Machine-learning estimates, not calculations

Compound; Theory; Remark; Result
tetragonal Fe₂B(101) on a monoclinic Ni₃Sn₄(100) substrate; ML-predicted r2SCAN+rVV10; -; ideal work of separation (W_sep) 3.5 J/m^2
cubic SrHg(100) on a cubic AgBr(100) substrate; ML-predicted r2SCAN+rVV10; this method failed a lab check: work of separation; ideal work of separation (W_sep) 1.5 J/m^2
monoclinic Pd₇Se₂(001) on a cubic AuZn(110) substrate; ML-predicted r2SCAN+rVV10; -; ideal work of separation (W_sep) 2.2 J/m^2
α-Co₂Si(101) on an orthorhombic CsO(010) substrate; ML-predicted r2SCAN+rVV10; this method failed a lab check: work of separation; ideal work of separation (W_sep) 1 J/m^2
Pm-3m SrMg(100) on Pnma PrScO3(100); ML-predicted r2SCAN+rVV10; this method failed a lab check: work of separation; ideal work of separation (W_sep) 1.2 J/m^2
R-3m Bi4Se3(0001) on Pnma Cr3C2(100); ML-predicted r2SCAN+rVV10; -; ideal work of separation (W_sep) 2.2 J/m^2
tetragonal WB(001) on a trigonal CaMg₂As₂(0001) substrate; ML-predicted r2SCAN+rVV10; this method failed a lab check: work of separation; ideal work of separation (W_sep) 1.3 J/m^2
CeO₂(111)–K(110) interface; ML-predicted r2SCAN+rVV10; this method failed a lab check: a work of adhesion's change between two substrates; separation work 1 J/m^2
CaCu5-type ThIr₅(101̄0) on a rhombohedral NaInS₂(101̄4) substrate; ML-predicted r2SCAN+rVV10; this method failed a lab check: work of separation; ideal work of separation (W_sep) 1.9 J/m^2
cubic ScAl₃(100) on a cation-ordered rock-salt Li₃NbO₄(100) substrate; ML-predicted r2SCAN+rVV10; this method failed a lab check: work of separation; ideal work of separation (W_sep) 1.7 J/m^2
Li-terminated LiAlO₂(101)–Ca(001) interface; ML-predicted r2SCAN+rVV10; this method failed a lab check: a work of adhesion's change between two substrates; separation work 0.7 J/m^2
rhombohedral B₁₃C₂(011̄2) on a hexagonal ZnO(112̄0) substrate; ML-predicted r2SCAN+rVV10; this method failed a lab check: work of separation; ideal work of separation (W_sep) 3.6 J/m^2
Pm-3m LaZn(110) on P4/nmm Ta2Se(001); ML-predicted r2SCAN+rVV10; -; ideal work of separation (W_sep) 1.1 J/m^2
rhombohedral NaHF₂(112̄0) on a cubic CdF₂(110) substrate; ML-predicted r2SCAN+rVV10; -; ideal work of separation (W_sep) 0.8 J/m^2
P-6m2 WN(10-10) on Fm-3m Co2MnGe(100); ML-predicted r2SCAN+rVV10; -; ideal work of separation (W_sep) 3.4 J/m^2
orthorhombic TiSi(001) on a monoclinic TaSb₂(201̄) substrate; ML-predicted r2SCAN+rVV10; -; ideal work of separation (W_sep) 1.6 J/m^2
orthorhombic Ru₄Si₃(001) on a tetragonal CaHCl(001) substrate; ML-predicted r2SCAN+rVV10; this method failed a lab check: work of separation; ideal work of separation (W_sep) 0.4 J/m^2
monoclinic CuAl(001) on a chalcopyrite CuAlTe₂(110) substrate; ML-predicted r2SCAN+rVV10; this method failed a lab check: work of separation; ideal work of separation (W_sep) 1.4 J/m^2
TiSi₂(010) [Cmcm] on a tetragonal Nb₅Se₄(110) substrate; ML-predicted r2SCAN+rVV10; -; ideal work of separation (W_sep) 2.3 J/m^2
fcc Cu(110) on a cubic Fe(111) substrate; ML-predicted r2SCAN+rVV10; -; ideal work of separation (W_sep) 4 J/m^2
orthorhombic Pd₂B(010) on a cubic SrPd₂(110) substrate; ML-predicted r2SCAN+rVV10; -; ideal work of separation (W_sep) 3.1 J/m^2
I41/a SrMoO4(001) on I41/amd In2S3(001); ML-predicted r2SCAN+rVV10; -; ideal work of separation (W_sep) 0.7 J/m^2
cubic ThN(100) on a cubic TmMg(100) substrate; ML-predicted r2SCAN+rVV10; -; ideal work of separation (W_sep) 2.7 J/m^2
Pmc21 AlGaN2(010) [wurtzite (10-10)] on Pnma Sr2Si(001); ML-predicted r2SCAN+rVV10; -; ideal work of separation (W_sep) 1.4 J/m^2
orthorhombic CoGe₂(201) on a hexagonal WC(101̄1) substrate; ML-predicted r2SCAN+rVV10; -; ideal work of separation (W_sep) 3.6 J/m^2
MoO₂(100)–Be(0001) interface; ML-predicted r2SCAN+rVV10; this method has passed no lab check, and failed one on pairs that react; separation work 2 J/m^2
cubic Pd₁₃Te₃(100) on a face-centered cubic Au(100) substrate; ML-predicted r2SCAN+rVV10; -; ideal work of separation (W_sep) 2.5 J/m^2
orthorhombic TaNi₃(010) on a cubic V₃Sn(100) substrate; ML-predicted r2SCAN+rVV10; -; ideal work of separation (W_sep) 4.6 J/m^2
orthorhombic Ni₂Si(100) on a body-centered cubic Nb(110) substrate; ML-predicted r2SCAN+rVV10; -; ideal work of separation (W_sep) 4.2 J/m^2
P63/m Ti3Se4(11-20) on P213 PdGa(100); ML-predicted r2SCAN+rVV10; -; ideal work of separation (W_sep) 0.7 J/m^2
body-centered cubic Nb(110) on a monoclinic LaNbO₄(010) substrate; ML-predicted r2SCAN+rVV10; this method failed a lab check: work of separation; ideal work of separation (W_sep) 1.5 J/m^2
P42/nmc Nb4O5(100) on P21/m MoTe2(001); ML-predicted r2SCAN+rVV10; -; ideal work of separation (W_sep) 1.1 J/m^2